Surrogate-model predictions

ML-predicted r2SCAN+rVV10 predicts that a film of Ti₃AlC₂ (0001) (P6₃/mmc) on Nb₂GaC (0001) (P6₃/mmc) has a W_sep of 4.97 J/m².

ML-predicted r2SCAN+rVV10 predicts that a film of ThNi₂ (101̄0) (P6/mmm) on Bi₂O₂Se (103) (I4/mmm) (remark: this method failed a lab check: work of separation) has a W_sep of 2.57 J/m².

ML-predicted r2SCAN+rVV10 gives a film of Cr₂AlC (0001) (P6₃/mmc) on WN (101̄0) (P6̄m2) a W_sep of 3.76 J/m².

ML-predicted r2SCAN+rVV10 predicts that a film of ZnAl₂O₄ (110) (Fd3̄m) on Mg₂Sn (110) (Fm3̄m) has a W_sep of 1.28 J/m².

ML-predicted r2SCAN+rVV10 gives a film of Pd₂B (110) (Pnnm) on AgInSe₂ (101) (I4̄2d) (remark: this method failed a lab check: work of separation) a W_sep of 1.35 J/m².

ML-predicted r2SCAN+rVV10 gives a film of Os (0001) (P6₃/mmc) on Hf (0001) (P6₃/mmc) a W_sep of 5.75 J/m².

ML-predicted r2SCAN+rVV10 gives a film of PdSi (111) (Pnma) on Cu (100) (Fm3̄m) a W_sep of 2.97 J/m².

ML-predicted r2SCAN+rVV10 gives Pmmn CuTe(001) on Fm-3m Au(100) a W_sep of 0.89 J/m².

ML-predicted r2SCAN+rVV10 predicts that a film of Nb₅Si₃ (100) (I4/mcm) on AgYTe₂ (001) (P4̄2₁m) (remark: this method failed a lab check: work of separation) has a W_sep of 1.59 J/m².

ML-predicted r2SCAN+rVV10 gives a film of Zr₂Se (010) (Pnnm) on Sr (101̄0) (P6₃/mmc) a W_sep of 1.51 J/m².

ML-predicted r2SCAN+rVV10 gives P63/mmc Ta2AlC(0001) on Fm-3m Yb(100) a W_sep of 2.76 J/m².

ML-predicted r2SCAN+rVV10 predicts that a film of TbZn (100) (Pm3̄m) on ZnAl₂O₄ (100) (Fd3̄m) (remark: this method failed a lab check: work of separation) has a W_sep of 3.51 J/m².

ML-predicted r2SCAN+rVV10 predicts that a film of BaTe (100) (Fm3̄m) on HfO₂ (100) (P4₂/nmc) has a W_sep of 0.58 J/m².

ML-predicted r2SCAN+rVV10 predicts that a film of SiTe₂ (101̄0) (P3̄m1) on PdGa (110) (P2₁3) has a W_sep of 1.38 J/m².

ML-predicted r2SCAN+rVV10 predicts that a film of Cu₃Sn (001) (Pmmn) on Co (111) (Fm3̄m) has a W_sep of 3.03 J/m².

ML-predicted r2SCAN+rVV10 predicts that a film of Re (101̄0) (P6₃/mmc) on PtP₂ (110) (Pa3̄) (remark: this method failed a lab check: work of separation) has a W_sep of 3.39 J/m².